Estimated by a model fitted to DFT

crystal; space group; system; method; remark; result
HfO2; P21/c; interstitial vanadium diffusion, monoclinic, doubly positive; surrogate r2SCAN; -; migration barrier 2.92 eV
cuprite Cu2O; -; substitutional N on the O sublattice next to Sb in place of one Cu atom; ML-estimated HSE06; shallow levels aren't counted; +1/0 ionization level above the VBM 1.69 eV
4H-SiC; -; C interstitial in the first coordination shell of substitutional Te on the Si site; surrogate HSE06; -; binding energy (positive if they attract) (Te_Si(0) + C_i(0) → Te_Si–C_i(0)) 2.46 eV
wurtzite AlN; -; barium on the aluminum site paired with iron substituting for aluminum; estimated HSE06; shallow levels aren't counted; transition level for -1/-2 relative to the VBM 3.99 eV
hexagonal BN; -; vacancy of B next to interstitial Cu; ML-estimated HSE06; -; binding energy (positive if they attract) (v_B(-2) + Cu_i(0) → v_B–Cu_i(-2)) 5.76 eV
bixbyite In2O3; Ia-3; interstitial F next to interstitial N; ML-HSE06; shallow levels aren't counted; location of ε(0/-1) above the valence band edge 2.5 eV
Sc2O3; Ia-3; Se_O–V_O pair in the 0 charge state, bixbyite; ML-estimated HSE06; -; long-range migration barrier 3.34 eV
argutite (GeO2); -; V_O vacancy beside Na at a Ge site; ML-predicted HSE06; shallow levels aren't counted; transition level above valence band (+1/0) 0.71 eV